monoclinic AlGa$_3$Bi$_4$Se$_{12}$ in P2/c, no. 13 by ML-r2SCAN shifted to the HSE06 gap + spin-orbit coupling -> direct-transition absorption coefficient α(589 nm) 18.4 per μm
orthorhombic PbLa$_2$Se$_4$ in Pnma, no. 62, neutral vacancy on the Se sublattice by ML-r2SCAN -> net moment change per monovacancy (ΔM$_{vac}$) 0.001 Bohr magnetons
I4/mmm Hf3Te2(001) on P63mc CdSe(0001)A by ML-r2SCAN+rVV10 -> interface dipole barrier -0.49 eV
Pmc21 AlInN2(010) [wurtzite (10-10)] on R-3m MgB9N(0001), fit 2 by ML-r2SCAN+rVV10 with HSE06 band edges -> conduction band offset ΔE$_c$ (positive if lower in MgB$_9$N) -0.93 eV
Ba5CrCu12SbO18 in Cm by ML-r2SCAN+U -> d ln μ/d ln V of the magnetic moment μ 0.21
Te2MoO4 in P4122 by ML-r2SCAN+U -> electron effective mass for density of states calculations 2.37 m₀
orthorhombic AgVSnSe$_2$S$_2$ in Imm2, no. 44 by ML-r2SCAN -> effective hole mass for density of states calculations 3.05 m₀
tetragonal RbHoTa$_2$O$_7$ in P4/mmm, no. 123 by ML-r2SCAN -> spacing of the two lowest CBs 0.18 eV
monoclinic Mg$_6$Cd$_3$As$_2$Cl$_4$O$_{10}$ in P2$_1$/c, no. 14 by ML-r2SCAN -> Pugh's ductility index (B/G) 2.26
rhombohedral Zr$_3$B$_4$C in R-3m, no. 166 by ML-r2SCAN -> minimum unscreened plasma energy over polarizations 3.77 eV
tetragonal PdSi$_4$S$_8$ in P4/mmm, no. 123 by ML-r2SCAN -> calculated density 2.56 g cm⁻³
orthorhombic CaSiGa$_2$ in Cmcm, no. 63 by ML-r2SCAN -> product of bulk resistivity and mean free path (ρ$_{0λ}$) along the optimal axis 14.4 ×10⁻¹⁶ Ω m²